Estimated by a model fitted to DFT

When Se on O's site next to interstitial Co in monoclinic HfO2 in P21/c is calculated with ML-HSE06, the fixed-charge binding energy for Se_O(-1) + Co_i(-1) → Se_O–Co_i(-2) is 0.62 eV. When Al at a site normally held by Ti and Na substituting for Ti on neighbouring sites in anatase TiO2 is calculated with estimated HSE06, the binding energy (positive if they attract) (Al_Ti(-1) + Na_Ti(+1) → Al_Ti–Na_Ti(0)) is 0.76 eV. When the Nb_Ce-Sc_Ce complex in ceria (CeO2) is calculated with surrogate HSE06 (remark: shallow levels aren't counted), the -1/-2 thermodynamic level (from VBM) is 3.48 eV. We ran ML-predicted HSE06 on C at a site normally held by Al with Sr substituting for Al as its nearest neighbour in alpha-Al2O3 in R-3c (remark: shallow levels aren't counted) and found that its transition level above valence band (+2/+1) is 0.72 eV. We ran ML-HSE06 on interstitially diffusing Co in charge state +1 in ZnSe (zinc-blende) and found that its migration barrier is 0.45 eV. When the Ga_Si-Sr_Si pair in α-quartz SiO2 in P3221 is calculated with ML-HSE06 (remark: shallow levels aren't counted), the 0/-1 ionization level above the VBM is 2.25 eV. We ran estimated HSE06 on a missing Si atom paired with a Li_i interstitial in sinoite (Si2N2O) and found that its binding energy for v_Si(-3) + Li_i(+1) → v_Si–Li_i(-2) is 4.6 eV. We ran ML-HSE06 on the H_i-K_i complex in molybdenite (MoS2) in P63/mmc and found that its Fermi-level-dependent binding energy at the conduction band's bottom is 0.78 eV. When interstitial Mn next to interstitial Mn in diamond cubic Si in Fd-3m is calculated with ML-predicted HSE06 (remark: shallow levels aren't counted), the ε(+2/+1) − E_V is 0.69 eV. When mobile interstitial Ta in the +2 charge state in La2O3 (hexagonal) is calculated with estimated HSE06, the migration energy is 1.88 eV. When Fe hopping via vacancies in Sc2O3 in Ia-3 (bixbyite, on Sc's site, paired with a vacancy of Sc, charge +2) is calculated with ML-estimated r2SCAN, the kinetic barrier to long-range diffusion is 2.62 eV. When P on Ga's site next to interstitial Cu in zinc-blende GaAs is calculated with ML-predicted HSE06, the energy gain upon P_Ga(+2) + Cu_i(+1) → P_Ga–Cu_i(+3) is -0.52 eV. We ran ML-estimated HSE06 on Mg at a site normally held by W adjacent to one K atom in an interstitial position in bulk 2H-WSe2 (remark: shallow levels aren't counted) and found that its -1/-2 ionization level above the VBM is 0.8 eV. We ran ML-estimated r2SCAN on Au in interstitial configuration in the +1 charge state in zinc-blende GaP and found that its migration barrier is 0.55 eV. We ran estimated r2SCAN on the -1 state of Cl_Si with a neighbouring V_Si in SiC (4H) and found that its hopping barrier for long-range diffusion is 4.89 eV. When Pd on Si moving with a neighbouring V_Si in TiSi2 (C54) is calculated with ML-predicted r2SCAN, the migration barrier is 1.41 eV. When the nearest-neighbour pair of substitutional As on the Ca site and the Cd-on-Ca substitution in fluorite CaF2 is calculated with ML-HSE06, the binding energy (positive if they attract) (Fermi level at mid-gap) is 0.32 eV. We ran ML-estimated HSE06 on La on Si's site next to interstitial H in β-Si3N4 in P63/m and found that its binding energy (positive if they attract) (La_Si(0) + H_i(+1) → La_Si–H_i(+1)) is 0.87 eV. When Ca on In's site next to Li on In's site in bixbyite In2O3 is calculated with ML-estimated HSE06 (remark: shallow levels aren't counted), the ε(+1/0) above the valence band maximum is 0.71 eV. We ran ML-predicted HSE06 on interstitial Cr next to interstitial Li in wurtzite GaN in P63mc (remark: shallow levels aren't counted) and found that its +4/+3 level relative to the VBM is 0.16 eV. We ran ML-estimated HSE06 on the I-on-N substitution and Nb substituting for Al side by side in wurtzite AlN and found that its binding energy for I_N(+2) + Nb_Al(+1) → I_N–Nb_Al(+3) is -0.63 eV. We ran ML-estimated HSE06 on Mo substituting for Al paired with an extra, interstitial Fe atom in rhombohedral LaAlO3 and found that its neutral binding energy is 0.56 eV. We ran estimated r2SCAN on interstitially diffusing Ni [+2] in ZnS in F-43m (zinc-blende) and found that its kinetic barrier to long-range diffusion is 0.7 eV. When a nearest-neighbor pair of interstitial Na and Cd in place of one Hf atom in Hf0.5Zr0.5O2 in hafnia's polar orthorhombic form, with Hf and Zr in alternate (001) planes is calculated with ML-predicted HSE06 (remark: shallow levels aren't counted), the energy of the +2/+1 transition above the valence band top is 0.38 eV. We ran surrogate r2SCAN on substitutional Zn on the C sublattice diffusing with a C vacancy in TiC in Fm-3m (rock-salt) and found that its hopping barrier for long-range diffusion is 4.36 eV. When a single Zn atom replacing Ti and substitutional B on the Ti site on neighbouring sites in tetragonal SrTiO3 is calculated with surrogate HSE06 (remark: shallow levels aren't counted), the transition level for +1/0 relative to the VBM is 0.59 eV. When the In_Ga-Re_Zn complex in InGaZnO4 in P2/m (an ordered alloy) is calculated with ML-estimated HSE06 (remark: shallow levels aren't counted), the transition level above valence band (+3/+2) is 1.63 eV. We ran ML-predicted HSE06 on a single Se atom replacing O directly beside Mn substituting for Y in cubic Y2O3 in Ia-3 (remark: shallow levels aren't counted) and found that its thermodynamic charge transition level (+1/0) from the valence band is 1.84 eV. We ran surrogate hybrid DFT (HSE06) on a complex of F in an interstitial position and vanadium in an interstitial position in zircon (ZrSiO$_4$) and found that its E$_{bind}$ for F$_\text{i}$[1-] + vanadium$_\text{i}$[1+] -> (F$_\text{i}$-vanadium$_\text{i}$)[0] (> 0 is attractive) is 0.85 eV. When F on P's site next to P on In's site in zinc-blende InP is calculated with surrogate HSE06, the binding energy (positive if they attract) (Fermi level at the conduction band's bottom) is 1.83 eV. We ran ML-predicted HSE06 on Mg occupying one C site and an interstitial K atom side by side in diamond and found that its binding energy (positive if they attract) (between neutral defects) is 5.95 eV. We ran surrogate HSE06 on tantalum replacing a tungsten atom beside substitutional strontium on the tungsten sublattice in tungstenite (WS2) in P63/mmc (remark: shallow levels aren't counted) and found that its -1/-2 level relative to the VBM is 0.95 eV.